{"compound": "triclinic C₁₀H₁₂I₂N₂", "space_group": "P1̄, triclinic", "method": "ML-r²SCAN+rVV10", "E_f [eV/atom]": -0.06}
{"compound": "TiVCrMn", "space_group": "R-3m", "method": "ML-DFT-r2SCAN", "E_f [eV/atom]": -0.05}